Estimates, from a fitted model

# ML-estimated bulk modulus K [gigapascals]; ML-estimated polycrystalline Young's modulus [GPa]; ML-estimated formation enthalpy per atom [eV/atom]; ML-estimated Debye temperature θ_D [K]; ML-estimated volume per atom V₀ [Å³]
PbS$_{0.82}$Se$_{0.18}$ is 53 72 -0.50 182 26.7
TaMg intermetallic is 90 130 0.10 298 19.41
lanthanum copper nickel oxide La$_4$Cu$_3$Ni$_8$O$_{17}$ is 140 160 -1.94 404 11.43
cubic Li$_{0.97}$Tm$_{0.03}$ intermetallic (Im$\bar{3}$m, cubic) is 12 9 0.01 279 22.2
PtCu$_7$ intermetallic is 160 150 -0.07 321 12.24
SiCo$_6$AlC$_4$ is 230 270 -0.14 558 9.58
zirconium iron oxide ZrFe$_2$O$_4$ is 150 140 -2.40 444 11.64
Al$_{0.2}$P$_3$Rh$_{0.8}$ is 140 200 -0.56 513 16.05